Approximate values from a learned model for known or invented materials (not calculations):

We ran ML-r2SCAN+rVV10 on C14H18O3 (space group P1) and found that its mh* is 10.8 m_0.

When amorphous Ge9Sb13Te78 is calculated with ML-r2SCAN+D3 (remark: a learned potential made the glass), the predicted bandgap without tail states is 0.88 eV.

We ran ML-r2SCAN+rVV10 on amorphous Ti86Si14 oxynitride with 19% N (remark: a learned potential made the glass) and found that its mass density is 3.82 g cm⁻³.

When Au(001)/cubic perovskite-type KMgF3(110) is calculated with ML-r2SCAN+rVV10 (remark: this method failed a lab check), the work of separation W_sep is 0.47 J m⁻².

We ran ML-r²SCAN on La2YSi2 (space group P4/mbm, #127) and found that its bulk modulus is 66 GPa.

We ran ML-r2SCAN+rVV10 on the HfSiS/monolayer ZrS2 junction and found that its unrelaxed W_sep is 0.27 J m⁻².

We ran ML-r2SCAN+rVV10 with HSE06 band edges on TiAlN2(110) [rock salt (100)]/cubic CdSe(110) (remark: this method failed a lab check) and found that its φBn is -0.24 eV.

When non-crystalline silicon yttrium strontium oxynitride (Si0.71Y0.23Sr0.06O1.029N0.53) is calculated with ML-HSE06 (remark: a learned potential made the glass), the predicted band gap including tail states is 4.51 eV.

When FeGeTaO6 (space group P-1) is calculated with ML-r2SCAN+U, the modulus of rigidity is 105 GPa.

When RaSrZrSnO6 (space group F-43m, #216) is calculated with ML-HSE06, the high-frequency dielectric constant ε∞ is 3.98.

We ran ML-r2SCAN and HSE06 on BaCr2AsO10 (space group P-1) and found that its high-frequency dielectric constant ε∞ is 3.39.

We ran ML-r2SCAN with HSE06 band edges on the Pd2As–InGaP2(110) interface (remark: this method failed a lab check) and found that its φBn is 0.96 eV.